| formula | theory | remark | conduction band offset (second layer relative to the first layer) [eV] |
|---|---|---|---|
| Si0.90625Sn0.09375/GaAs on Si0.375Ge0.625(001) | ML-HSE06 + spin-orbit coupling | this method failed a lab check | 0.41 |
| Si0.0625Ge0.9375/Si0.4375Ge0.5625 heterojunction grown on Ge(110) | ML-HSE06 + spin-orbit coupling | this method failed a lab check | -0.10 |
| CdS0.4375Se0.5625/InAs heterojunction grown on Ge(110) | ML-HSE06 + spin-orbit coupling | this method failed a lab check | -0.07 |
| In0.1875Al0.0625Ga0.75As/In0.375Al0.625As0.75P0.25 heterojunction grown on GaAs(001) | ML-HSE06 + spin-orbit coupling | this method failed a lab check | 0.33 |
| AlAs0.8125Sb0.1875/Si0.40625Ge0.59375 heterojunction grown on Ge(110) | ML-HSE06 + spin-orbit coupling | this method failed a lab check | 0.04 |
| In0.5625Al0.4375As/Al0.375Ga0.625As heterojunction grown on GaAs0.25Sb0.75(001) | ML-HSE06 + spin-orbit coupling | this method failed a lab check | 0.07 |
| In0.1875Al0.625Ga0.1875As/ZnS0.8125Te0.1875 heterojunction grown on GaAs(001) | ML-HSE06 + spin-orbit coupling | this method failed a lab check | -0.18 |
| Si0.25Ge0.75/Si0.875Ge0.125 heterojunction grown on Si(001) | ML-HSE06 + spin-orbit coupling | this method failed a lab check | -0.23 |
| InAs/In0.3125Ga0.6875Sb on GaSb(001) | ML-HSE06 + spin-orbit coupling | this method failed a lab check | 0.78 |
| Cd0.25Mg0.75S0.9375Se0.0625/In0.1875Al0.8125As heterojunction grown on GaAs(001) | ML-HSE06 + spin-orbit coupling | this method failed a lab check | 0.15 |
| In0.5Ga0.5As0.9375P0.0625/InP heterojunction grown on AlAs0.3125P0.6875(001) | ML-HSE06 + spin-orbit coupling | this method failed a lab check | 0.09 |
| In0.4375Al0.5625As/GaAs0.0625Sb0.9375 on GaAs(001) | ML-HSE06 + spin-orbit coupling | this method failed a lab check | 0.01 |